Learned estimates of DFT results for materials that may not exist (not calculations).

At the ML-r2SCAN level, Co$_2$Ni$_3$Cu(110) surface [P4/mmm, no. 123] shows an adsorption energy E$_{ads}$ of H at the r2SCAN level of -0.59 eV.
According to ML-r2SCAN on a learned potential's paths, Be vacancy hopping in Ti$_2$Be$_{17}$SiN$_{14}$ [P$\bar{4}$m2, no. 115] (ion charge: 2, path: the easiest) has a migration energy ΔE$_m$ of 1.47 eV.
According to ML-r2SCAN+D3, glassy Sb-S-As-Te-Ge (21 at.% S, 20 at.% As, 19 at.% Te and 6 at.% Ge, balance Sb) (remark: a learned potential made the glass) has a formation energy per atom of -0.02 eV per atom.
According to ML-r2SCAN, melt-quenched amorphous Co-B-Sc (15 at.% B and 12 at.% Sc, balance Co) (remark: a learned potential made the glass) has a material density of 7.38 g/cm³.
According to ML-PBEsol, V$_3$La$_4$ [P6$_3$/m, no. 176] has an estimated band gap of 0.00 eV.
According to ML-HSE06, Ca$_2$BiFeS$_5$ [Pnma, no. 62] has a high-frequency dielectric constant of 6.91.
At the ML-r2SCAN level, glassy hafnium aluminum tellurium boron oxide (Hf$_{0.45}$Al$_{0.19}$Te$_{0.19}$B$_{0.17}$O$_{1.82}$) (remark: a learned potential made the glass) shows a static dielectric constant of 13.7.
According to ML-r2SCAN+rVV10, the Cu$_3$Au(111)/1L ZrS$_3$ junction has a rigid work of separation of 1.08 J m⁻².
According to ML-r2SCAN, ReP$_3$O$_9$ [Pm, no. 6] has an effective mass of a hole (m*$_h$) of 8.3 m_e.
At the ML-HSE06 level, ScAg(SO4)2 [P-1] shows an estimated band gap of 5.34 eV.
According to ML-HSE06, Ca6TeC6Se [R-3] has an estimated band gap of 1.85 eV.
At the ML-r2SCAN level, MoSn$_{15}$Ge$_{16}$W$_{31}$Ru [P1, no. 1] shows an estimated band gap of 0.00 eV.
At the ML-r2SCAN level, Zn3Sb on amorphous HfO2 with 2 O/nm² between them (remark: a learned potential made the glass; this method failed a lab check) shows an effective metal work function of 4.25 eV.
According to ML-r2SCAN, a neutral Y vacancy in Y2Pt2In [P4/mbm] (Y-rich) has a formation energy of 3.79 eV.
At the ML-r2SCAN+rVV10 level, PuWMoO$_8$ [P$\bar{6}$c2, no. 188] shows an estimated band gap of 1.21 eV.
At the ML-r2SCAN level, Co in Rh at 450 K shows a free energy change per solute atom on segregation from the bulk to grain boundaries of -0.18 eV.